Predictions of a model fitted to DFT for possibly hypothetical materials.

Calculations on SrNb2O4 (Pbcm) with ML-DFT (r2SCAN) yield an electron effective mass along the c axis of 0.9 m_0.
With ML-r2SCAN+rVV10, we obtain for Cu2MgSiTe2Se2 (Fmm2) an electron effective mass along the c axis of 0.28 m_0.
Calculations on Rb2AgVS4 (Fddd, orthorhombic) with ML-r2SCAN+rVV10 yield an electron effective mass along the c axis of 12 m_0.
With ML-r2SCAN+rVV10, we obtain for Cs2TeI2Cl4 (I4/m, tetragonal) an electron effective mass along the c axis of 0.27 m_0.
With ML-r2SCAN+rVV10, we obtain for Li2HgSiTe2Se2 (Fmm2, orthorhombic) an electron effective mass along the c axis of 0.3 m_0.
Calculations on MgScAgSe3 (Cmcm, orthorhombic) with ML-r2SCAN+rVV10 yield an electron effective mass along the c axis of 1.5 m_0.
Calculations on AgTaTeO6 (R3, rhombohedral) with ML-DFT (r2SCAN) yield an electron effective mass along the c axis of 0.9 m_0.
With ML-r2SCAN+U+rVV10, we obtain for TlKNp2Cl8 (R-3) an electron effective mass along the c axis of 32 m_0.
Calculations on LiAgMn2Cl6 (R3, rhombohedral) with ML-r2SCAN+U yield an electron effective mass along the c axis of 0.6 m_0.
With ML-r2SCAN+rVV10, we obtain for Na7Li8AgHg8Se16 (C2/m, monoclinic) an electron effective mass along the c axis of 0.26 m_0.
With ML-DFT (r2SCAN), we obtain for C5H9EuN2O8 (C222_1, orthorhombic) an electron effective mass along the c axis of 23 m_0.
Calculations on ScInSnCl6 (P312, trigonal) with ML-r2SCAN+rVV10 yield an electron effective mass along the c axis of 6 m_0.
Calculations on Mg(H2PO2)2 (R-3) with ML-DFT (r2SCAN) yield an electron effective mass along the c axis of 2.2 m_0.
With ML-r2SCAN+rVV10, we obtain for BeSe (P63/m) an electron effective mass along the c axis of 0.5 m_0.
With ML-r2SCAN+rVV10, we obtain for Ba2ScGaS5 (Cmc2_1, orthorhombic) an electron effective mass along the c axis of 0.7 m_0.
With ML-r2SCAN+rVV10, we obtain for Ho3ScAg4Te6S2 (P-42_1m, tetragonal) an electron effective mass along the c axis of 1.1 m_0.
Calculations on Ag3LiS2 (R32, rhombohedral) with ML-DFT (r2SCAN) yield an electron effective mass along the c axis of 0.3 m_0.
Calculations on AgInCl4 (P-42c, tetragonal) with ML-r2SCAN+rVV10 yield an electron effective mass along the c axis of 0.5 m_0.
Calculations on Li4CeO4 (Cmcm, orthorhombic) with ML-DFT (r2SCAN) yield an electron effective mass along the c axis of 19 m_0.
With ML-DFT (r2SCAN), we obtain for Er2(SO4)3 (Pbcn) an electron effective mass along the c axis of 0.9 m_0.
Calculations on Sr3HfTi2O9 (P-3m1, trigonal) with ML-DFT (r2SCAN) yield an electron effective mass along the c axis of 0.8 m_0.
Calculations on AgRhS2 (R-3m, rhombohedral) with ML-DFT (r2SCAN) yield an electron effective mass along the c axis of 0.3 m_0.
Calculations on Sr5Sn2P6 (Pbam, orthorhombic) with ML-r2SCAN+rVV10 yield an electron effective mass along the c axis of 0.13 m_0.
With ML-r2SCAN+rVV10, we obtain for MgBe4Se2S3 (C2, monoclinic) an electron effective mass along the c axis of 0.5 m_0.